Machine-learning estimates, not calculations

formula  theory  remark  result
PtGe (001) (Pnma) deposited on YPt₃ (100) (Pm3̄m)  ML-r2SCAN+rVV10  -  ideal work of separation (W_sep) 3.47 J/m2
Ti₃InN (100) (Pm3̄m) deposited on Ti₂C (110) (Fd3̄m)  ML-r2SCAN+rVV10  -  ideal work of separation (W_sep) 3.85 J/m2
PdAs₂ (100) (Pa3̄) deposited on Ti₃AlC (100) (Pm3̄m)  ML-r2SCAN+rVV10  -  ideal work of separation (W_sep) 2.97 J/m2
C2/m NbTe2(20-1) on Fd-3m ZrMo2(111)  ML-r2SCAN+rVV10  -  ideal work of separation (W_sep) 2.21 J/m2
SrN₆ (011) (Fddd) deposited on XeF₂ (101) (I4/mmm)  ML-r2SCAN+rVV10  -  ideal work of separation (W_sep) 0.32 J/m2
Fm-3m Pd(110) on P43212 Cu2S(100)  ML-r2SCAN+rVV10  this method failed a lab check: work of separation  ideal work of separation (W_sep) 1.93 J/m2
AuSn₄ (001) (Ccce) deposited on CoPt (001) (P4/mmm)  ML-r2SCAN+rVV10  -  ideal work of separation (W_sep) 3 J/m2
NbN (101̄0) (P6̄m2) deposited on YIr₂ (111) (Fd3̄m)  ML-r2SCAN+rVV10  -  ideal work of separation (W_sep) 2.81 J/m2
TiAl(101) on BeAl2O4(100) (olivine structure)  ML-r2SCAN+rVV10  this method failed a lab check: a work of adhesion's change between two substrates  separation work 1.86 J/m2
I-42d CaGeN2(001) on Fd-3m MgIn2S4(100)  ML-r2SCAN+rVV10  -  ideal work of separation (W_sep) 1.89 J/m2
Ta₃Al₂C (110) (P4₁32) deposited on OsSi (110) (P2₁3)  ML-r2SCAN+rVV10  this method failed a lab check: work of separation  ideal work of separation (W_sep) 4.72 J/m2
Ta₂N (0001) (P3̄1m) deposited on NdTe (100) (Fm3̄m)  ML-r2SCAN+rVV10  -  ideal work of separation (W_sep) 2.42 J/m2
W₅Si₃ (110) (I4/mcm) deposited on NbGe₂ (101̄0) (P6₂22)  ML-r2SCAN+rVV10  -  ideal work of separation (W_sep) 3.51 J/m2
La (111) (Fm3̄m) deposited on Ir (110) (Fm3̄m)  ML-r2SCAN+rVV10  -  ideal work of separation (W_sep) 4.96 J/m2
Ni₂Si (100) (Pnma) deposited on SrMg (110) (Pm3̄m)  ML-r2SCAN+rVV10  -  ideal work of separation (W_sep) 2.62 J/m2
SrHfO₃ (010) (Pnma) deposited on RbHoO₂ (0001) (R3̄m)  ML-r2SCAN+rVV10  -  ideal work of separation (W_sep) 0.36 J/m2
Mo₂C (010) (Pbcn) deposited on LiO (0001) (P6₃/mmc)  ML-r2SCAN+rVV10  this method failed a lab check: work of separation  ideal work of separation (W_sep) 3.23 J/m2
Zr₂Ni (211) (I4/mcm) deposited on MgSe (100) (Fm3̄m)  ML-r2SCAN+rVV10  this method failed a lab check: work of separation  ideal work of separation (W_sep) 1.56 J/m2
SrCuAs (101̄0) (P6₃/mmc) deposited on ZnCr₂O₄ (100) (Fd3̄m)  ML-r2SCAN+rVV10  -  ideal work of separation (W_sep) 2.16 J/m2
Ti₂Se (010) (Pnnm) deposited on TmTl (110) (Pm3̄m)  ML-r2SCAN+rVV10  -  ideal work of separation (W_sep) 2.34 J/m2
TaSe₃ (001) (P2₁/m) deposited on GdScO₃ (110) (Pnma)  ML-r2SCAN+rVV10  this method failed a lab check: work of separation  ideal work of separation (W_sep) 0.74 J/m2
CuAu₃ (111) (Pm3̄m) deposited on Li (100) (Im3̄m)  ML-r2SCAN+rVV10  -  ideal work of separation (W_sep) 2.47 J/m2
V₂B₃ (010) (Cmcm) deposited on WC (112̄0) (P6̄m2)  ML-r2SCAN+rVV10  -  ideal work of separation (W_sep) 5.61 J/m2
BaPd (010) (Cmcm) deposited on NdBO₃ (101) (Pnma)  ML-r2SCAN+rVV10  this method failed a lab check: work of separation  ideal work of separation (W_sep) 0.7 J/m2
ZrC (100) (Fm3̄m) deposited on KO (110) (Cmce)  ML-r2SCAN+rVV10  this method failed a lab check: work of separation  ideal work of separation (W_sep) 0.8 J/m2
PdTe (0001) (P6₃/mmc) deposited on Na (110) (Im3̄m)  ML-r2SCAN+rVV10  -  ideal work of separation (W_sep) 1.27 J/m2
SrGeTeO₆ (112̄0) (P312) deposited on CdCN₂ (011̄2) (R3̄m)  ML-r2SCAN+rVV10  -  ideal work of separation (W_sep) 0.98 J/m2
Na (110) (Im3̄m) deposited on ZnAs₂ (010) (P2₁/c)  ML-r2SCAN+rVV10  this method failed a lab check: work of separation  ideal work of separation (W_sep) 0.78 J/m2
I41/amd WB(001) on P4/mmm FePt(100)  ML-r2SCAN+rVV10  -  ideal work of separation (W_sep) 4.87 J/m2
AlInN₂ (010) (Pmc2₁) [wurtzite (10-10)] deposited on Sr₂Si (001) (Pnma)  ML-r2SCAN+rVV10  -  ideal work of separation (W_sep) 1.63 J/m2
YPtSb (100) (F4̄3m) deposited on MgO (100) (Fm3̄m)  ML-r2SCAN+rVV10  -  ideal work of separation (W_sep) 0.66 J/m2
B-terminated aluminium diboride-type VB₂ (0001)–Rh (001) interface  ML-r2SCAN+rVV10  this method has passed no lab check, and failed one on pairs that react  separation work 5.28 J/m2